# Predictions of a model fitted to DFT (not calculations)

BaIn2Te4 (No. 1) | ML-r2SCAN+rVV10 | frequency of the highest phonon mode 193 cm^-1
LaRu2As2 (No. 139) | ML-r2SCAN | frequency of the highest phonon mode 282 cm^-1
KBa3RuO6 (R-3c) | ML-r2SCAN | frequency of the highest phonon mode 602 cm^-1
Rb4YGa3O8 (C2/m) | ML-r2SCAN+U | frequency of the highest phonon mode 767 cm^-1
Sc3La5O12 (No. 140) | ML-r2SCAN | frequency of the highest phonon mode 705 cm^-1
La4Cu6MgS10 (No. 2) | ML-r2SCAN | frequency of the highest phonon mode 352 cm^-1
MoSb2O6 (No. 146) | ML-r2SCAN+rVV10 | frequency of the highest phonon mode 877 cm^-1
Mo3Ni20B6 (No. 225) | ML-r2SCAN | frequency of the highest phonon mode 581 cm^-1
tristrontium silicate (No. 160) | ML-r2SCAN | frequency of the highest phonon mode 999 cm^-1
Sr3YFe2O9 (No. 156) | ML-r2SCAN+U | frequency of the highest phonon mode 761 cm^-1
SrMnSi (No. 67) | ML-r2SCAN | frequency of the highest phonon mode 307 cm^-1
KNaGdScS4 (P2/m) | ML-r2SCAN+rVV10 | frequency of the highest phonon mode 345 cm^-1
La2Te2O (Cmc21) | ML-r2SCAN+rVV10 | frequency of the highest phonon mode 432 cm^-1
alpha-lanthanum sesquisulfide | ML-r2SCAN | frequency of the highest phonon mode 325 cm^-1
NbOCl3 (C2) | ML-r2SCAN+rVV10 | frequency of the highest phonon mode 904 cm^-1
NaAl3(SO4)2(OH)6 (No. 166) | ML-r2SCAN | frequency of the highest phonon mode 3768 cm^-1
HfNi3Ga2 (No. 191) | ML-r2SCAN | frequency of the highest phonon mode 329 cm^-1
InTiTaO6 (No. 102) | ML-r2SCAN | frequency of the highest phonon mode 831 cm^-1
TlGdTe2 (No. 166) | ML-r2SCAN+rVV10 | frequency of the highest phonon mode 156 cm^-1
Be8H16Au2N8Zn (No. 12) | ML-r2SCAN+rVV10 | frequency of the highest phonon mode 3505 cm^-1
dysprosium disulfide (No. 14) | ML-r2SCAN+rVV10 | frequency of the highest phonon mode 410 cm^-1
AgBSe2 (No. 122) | ML-r2SCAN | frequency of the highest phonon mode 610 cm^-1
AgTiVO5 (No. 11) | ML-r2SCAN | frequency of the highest phonon mode 992 cm^-1
Rb2Na2SrSiO6 (No. 2) | ML-r2SCAN | frequency of the highest phonon mode 1014 cm^-1